Machine-learning estimates, not calculations

ML-estimated HSE gives a vacancy of N next to interstitial Be in wurtzite GaN (P63mc) an E_bind for V(N)[1+] + Be(i)[2+] ⇌ (V(N)–Be(i))[3+] (energy cost of separating the pair) of -0.49 eV.

surrogate r²SCAN predicts that H migration by the interstitial mechanism in NiSi2 (Fm-3m) (fluorite-type) has a migration barrier of 0.5 eV.

estimated HSE gives Ni interstitial migration in AlN (charge state +1) a migration barrier of 1.07 eV.

estimated HSE predicts that a complex of F at an interstitial site and Cr at an interstitial site (F(i)–Cr(i)) in baddeleyite-type HfO2 (remark: shallow levels aren't counted) has a (0/1+) level relative to the valence band maximum of 3.08 eV.

ML-HSE predicts that a complex of a Zr dopant on a Mo site and a Fe dopant on a Mo site (ZrMo–FeMo) in 2H-MoS2 (P6_3/mmc) has an E_bind for Fe(Mo)[0] + Zr(Mo)[2-] + h⁺ ⇌ (Fe(Mo)–Zr(Mo))[1-] (energy cost of separating the pair) of 0.14 eV.

ML-estimated HSE gives a complex of O at an interstitial site and a vacancy on the In sublattice (O(i)–V(In)) in InP an E_bind for neutral pair from neutral constituents (energy cost of separating the pair) of 1 eV.

ML-HSE gives a complex of a S dopant on a N site and a Cl dopant on an O site (SN–ClO) in Si2N2O (Cmc2_1) an E_bind for EF at the VBM (energy cost of separating the pair) of -0.52 eV.

ML-predicted HSE predicts that a complex of Cu at an interstitial site and a P dopant on a C site (Cu(i)–P(C)) in 3C-SiC has an E_bind for P(C)[1+] + Cu(i)[1+] ⇌ (P(C)–Cu(i))[2+] (energy cost of separating the pair) of -0.33 eV.

surrogate HSE gives the complex formed by substitutional potassium on the titanium site and substitutional silicon on the titanium site in anatase TiO₂ an E_bind for EF at midgap (energy cost of separating the pair) of 0.72 eV.

ML-r²SCAN predicts that vanadium interstitial migration in ZnO (charge state +1) has a migration barrier of 1.18 eV.

ML-r²SCAN gives Cu interstitial migration in MgO (charge state 0) a migration barrier of 0.25 eV.

surrogate r²SCAN predicts that Pd migration by the interstitial mechanism in YOF (R-3m) (rhombohedral, charge +2) has a migration barrier of 1.48 eV.

surrogate HSE gives a complex of C at an interstitial site and a C dopant on a Si site (C(i)–C(Si)) in alpha-quartz SiO2 (P3_221) (remark: shallow levels aren't counted) a (0/1+) level relative to the valence band maximum of 3.65 eV.

surrogate HSE gives a complex of C at an interstitial site and a B dopant on a Si site (C(i)–B(Si)) in zircon-type HfSiO4 an E_bind for neutral pair from neutral constituents (energy cost of separating the pair) of 4.35 eV.

surrogate HSE predicts that a complex of H at an interstitial site and an Al dopant on a Ge site (H(i)–Al(Ge)) in zinc-blende Si0.5Ge0.5 (atomically ordered alloy) has an E_bind for Al(Ge)[1-] + H(i)[1-] ⇌ (Al(Ge)–H(i))[2-] (energy cost of separating the pair) of -0.25 eV.

ML-predicted HSE gives a complex of Mn at an interstitial site and an Ag dopant on a Si site (Mn(i)–Ag(Si)) in β-Si3N4 (P6_3/m) an E_bind for Ag(Si)[1-] + Mn(i)[2+] ⇌ (Ag(Si)–Mn(i))[1+] (energy cost of separating the pair) of 2.82 eV.

surrogate r²SCAN predicts that the Ga–vacancy pair moving on the In sublattice in In2O3 (Ia-3) (bixbyite, charge state -3) has a migration barrier of 2.12 eV.

ML-estimated r²SCAN predicts that Sb interstitial migration in Ge (charge state +1) has a migration barrier of 0.91 eV.

ML-estimated HSE predicts that a complex of Cu at an interstitial site and Cl at an interstitial site (Cu(i)–Cl(i)) in Si has an E_bind for Cl(i)[1+] + Cu(i)[0] ⇌ (Cl(i)–Cu(i))[1+] (energy cost of separating the pair) of 0.51 eV.

ML-estimated HSE predicts that a complex of a C dopant on a N site and an Ag dopant on a B site (CN–AgB) in BN (F-43m) has an E_bind for neutral pair from neutral constituents (energy cost of separating the pair) of 1.92 eV.

ML-HSE predicts that C interstitial migration in La2O3 (P-3m1) (hexagonal, charge state 0) has a migration barrier of 1.69 eV.

ML-predicted HSE predicts that a complex of a Sr dopant on a Zr site and an As dopant on a Zr site (SrZr–AsZr) in monoclinic ZrO2 has an E_bind for As(Zr)[1+] + Sr(Zr)[0] + h⁺ ⇌ (As(Zr)–Sr(Zr))[2+] (energy cost of separating the pair) of 1.18 eV.

ML-r²SCAN predicts that Li interstitial migration in WS2 (P6_3/mmc) (bulk 2H, charge state +1) has a migration barrier of 0.76 eV.

estimated HSE gives a complex of a vacancy on the Sc sublattice and an Ag dopant on a Sc site (VSc–AgSc) in cubic Sc2O3 (remark: shallow levels aren't counted) a (5-/4-) level relative to the valence band maximum of 3.02 eV.